ML-r²SCAN predicts that Ga$_{7}$ScYLa$_{5}$O$_{21}$ (space group P-4) (remark: without LO-TO splitting) has a top optical phonon of 716 cm⁻¹.

ML-r²SCAN predicts that PtIrGa$_{6}$La$_{2}$Sr$_{2}$ (space group Pmm2) has a bulk modulus of 65 GPa.

ML-HSE06 gives Mn$_{4}$Tl$_{3}$NaTe$_{2}$O$_{12}$ (space group C2/m) a predicted band gap of 2.46 eV.

ML-r2SCAN+rVV10 gives P63/m AcCl3(10-10) on P41212 SiO2(101) (remark: this method failed a lab check) a work of separation of 1.51 J/m².

ML-r²SCAN predicts that Pt$_{6}$Mg$_{2}$B (space group P4/mmm) has a plasma frequency of 4.14 eV.

ML-r²SCAN predicts that the ordered Mg$_{2}$Ge$_{0.25}$Si$_{0.75}$O$_{4}$(001) surface (space group Pm) has a surface energy of 1.33 J/m².

ML-r²SCAN gives Zn$_{3}$Sc$_{3}$Y$_{7}$P$_{3}$N$_{9}$ (space group P2$_{1}$) a bulk modulus of 131 GPa.

ML-r²SCAN predicts that a-Ca–Ti–Cu (63 at.% Ca, 27 at.% Ti and 10 at.% Cu) (remark: a learned potential made the glass) has a formation energy of 0.18 eV/atom.

ML-r2SCAN+rVV10 with HSE06 band edges gives palladium (001) in contact with hafnium oxide (111) (baddeleyite type) an electron barrier of 2.40 eV.

ML-r²SCAN gives Ag as a dilute alloying solute in ruthenium (space group P6$_{3}$/mmc) a heat of solution from its element of 2.03 eV.

an ML model of a dielectric-dependent hybrid + SOC gives β-Al1.25In0.5Ga0.25O3/β-Al1.25Ga0.75O3 on β-Al1.25In0.5Ga0.25O3(−201) (remark: this method failed a lab check) an electron barrier from the first layer into the second of 0.33 eV.

ML-r²SCAN gives the C$_{5}$In$_{3}$(10-12) surface (space group P6$_{3}$/mcm) a surface energy of 0.53 J/m².

ML-PBEsol predicts that the InCo$_{2}$Sc(314) surface (space group I4/mmm) has a surface energy of 1.86 J/m².

ML-r2SCAN+rVV10 with HSE06 band edges predicts that P4/nmm LiOH(001) on P21 Te2O5(001) has a valence offset (film less substrate) of 1.27 eV.

ML-r²SCAN gives Be27TeS26 (space group F-43m) (at 300 K) an isotopically pure lattice thermal conductivity of 61 W/(m K).

ML-r²SCAN predicts that KMgPd5AlAs2 (space group Cm) has a shear modulus of 23.9 GPa.

ML-HSE06 predicts that K2Ba4Ac4OsO14 (space group P-1) has a predicted band gap of 1.64 eV.

ML-r²SCAN predicts that a stack with a mixed oxide of cerium (50%) and indium (50%) between amorphous SiO$_{2}$ and amorphous HfO$_{2}$ at a coverage of 3.6×10¹⁴ cations/cm² (remark: a learned potential made the glass; this method failed a lab check; the HfO2 is largely crystalline) has a threshold shift of -0.341 V.

ML-r2SCAN+U predicts that TiTlNaO$_{3}$ (space group C2/c) has a bulk modulus of 54 GPa.

ML-r²SCAN gives IrTiHf (space group Imma) a shear modulus of 90 GPa.

ML-RPBE predicts that the Mo$_{3}$ScC$_{4}$(201) surface (space group Cmmm) has an adsorption energy of N by RPBE of -0.09 eV.

ML-r2SCAN+rVV10 gives WVNaRb$_{4}$O$_{4}$F$_{8}$ (space group P2$_{1}$/m) a mean electron mass of 23.8 electron masses.

ML-r2SCAN+rVV10 gives a neutral V vacancy in VS2 (space group P-3m1) (V-rich) a defect formation energy of 4.58 eV.

ML-r²SCAN gives thorium diselenide (space group Pnma) (remark: without LO-TO splitting) a top optical phonon of 206 cm⁻¹.

ML-r2SCAN+rVV10 with HSE06 band edges predicts that I4/mmm WSi2(101) on P3121 GaPO4(10-12), fit 2 (remark: this method failed a lab check) has an electron barrier of 2.14 eV.

ML-r2SCAN+rVV10 with HSE06 band edges gives interstitial Cd in MgBeCd3HgSe6 (space group P21) (in the growth that favours it most) (remark: further charges may be stable) a formation energy with Fermi level in mid gap of 1.63 eV.

ML-r2SCAN, quasi-harmonic to first order gives SnSr$_{3}$N$_{3}$ (space group R-3) a mean linear thermal expansion at 300 K by r2SCAN of 11.0 10⁻⁶/K.

ML-r2SCAN+rVV10 gives UY$_{2}$Se$_{4}$ (space group Cmmm) a predicted band gap of 0.00 eV.

ML-HSE06 on a learned potential's paths gives copper diffusion via vacancies in stannite-type copper cobalt tin sulfide (ion charge: 1, path: the easiest) a migration barrier of 1.03 eV.

ML-r²SCAN gives the MnAgOS(001) surface (space group P4/nmm) a surface energy of 0.40 J/m².

ML-r2SCAN+rVV10 gives non-crystalline BiTaZrO$_{x}$ (Bi:Ta:Zr = 47:35:18) (remark: a learned potential made the glass) a formation energy of -2.49 eV/atom.

ML-r2SCAN+rVV10 gives ordered Hf$_{0.125}$Ti$_{0.875}$As$_{2}$O$_{7}$ (space group P1) a bulk modulus of 47.7 GPa.